{"compound": "RbSnI2Cl", "space_group": "P4/mmm, no. 123", "method": "ML-r²SCAN+rVV10", "electron effective mass along c [m_e]": 0.31}
{"compound": "Mg2TmUS6", "space_group": "P2_1/c, no. 14", "method": "ML-r²SCAN+rVV10", "electron effective mass along c [m_e]": 4.9}
{"compound": "BiAgCr2O8", "space_group": "P-3m1, no. 164", "method": "ML-r²SCAN", "electron effective mass along c [m_e]": 8.0}
{"compound": "NiSn(BO3)2", "space_group": "C2/m, no. 12", "method": "ML-r²SCAN+U", "electron effective mass along c [m_e]": 0.69}
{"compound": "Pb2As2Te4S", "space_group": "P-3m1, no. 164", "method": "ML-r²SCAN+rVV10", "electron effective mass along c [m_e]": 0.46}
{"compound": "Si10H31C10N3O12", "space_group": "Ibam, no. 72", "method": "ML-r²SCAN+rVV10", "electron effective mass along c [m_e]": 0.92}
{"compound": "CaPb2O3", "space_group": "Immm", "method": "ML-r²SCAN+rVV10", "electron effective mass along c [m_e]": 0.45}
{"compound": "MgVP4", "space_group": "P2_1/c, no. 14", "method": "ML-r²SCAN+U", "electron effective mass along c [m_e]": 0.82}
{"compound": "sodium tin bromide", "space_group": "Cmc2_1, no. 36", "method": "ML-r²SCAN+rVV10", "electron effective mass along c [m_e]": 0.93}
{"compound": "NaAg3Ti2Se6", "space_group": "P31m, no. 157", "method": "ML-r²SCAN+rVV10", "electron effective mass along c [m_e]": 5.1}
{"compound": "EuZn3SiN4", "space_group": "I4_1/a, no. 88", "method": "ML-r²SCAN", "electron effective mass along c [m_e]": 0.36}
{"compound": "CsHgFeSe3", "space_group": "Cmcm, no. 63", "method": "ML-r²SCAN+rVV10", "electron effective mass along c [m_e]": 4.2}
{"compound": "Na3Ge5SbO14", "space_group": "P321", "method": "ML-r²SCAN", "electron effective mass along c [m_e]": 0.38}
{"compound": "Cs2BaPbBi2", "space_group": "Pmc21", "method": "ML-r²SCAN+rVV10", "electron effective mass along c [m_e]": 0.73}
{"compound": "VBi4Br2", "space_group": "I4/m, no. 87", "method": "ML-r²SCAN+rVV10", "electron effective mass along c [m_e]": 0.41}
{"compound": "CdBr2", "space_group": "P42/nmc", "method": "ML-r²SCAN+rVV10", "electron effective mass along c [m_e]": 0.30}
{"compound": "Zn2BeB2S6", "space_group": "Cm, no. 8", "method": "ML-r²SCAN", "electron effective mass along c [m_e]": 0.63}
{"compound": "calcium molybdate", "space_group": "C2/m, no. 12", "method": "ML-r²SCAN", "electron effective mass along c [m_e]": 3.1}
{"compound": "BiLuO3", "space_group": "Pnma, no. 62", "method": "ML-r²SCAN", "electron effective mass along c [m_e]": 0.79}
{"compound": "Rb4Ho3ScSe4S12", "space_group": "P-1, no. 2", "method": "ML-r²SCAN+rVV10", "electron effective mass along c [m_e]": 1.85}
{"compound": "Fr2CoCl5", "space_group": "Imm2, no. 44", "method": "ML-r²SCAN+U+rVV10", "electron effective mass along c [m_e]": 21.2}
{"compound": "CaSnF6", "space_group": "R-3, no. 148", "method": "ML-r²SCAN+U", "electron effective mass along c [m_e]": 0.69}
{"compound": "SiVMoO6", "space_group": "P4_2nm, no. 102", "method": "ML-r²SCAN+U", "electron effective mass along c [m_e]": 6.7}
{"compound": "Cr3Si4O12", "space_group": "C2", "method": "ML-r²SCAN+U", "electron effective mass along c [m_e]": 5.3}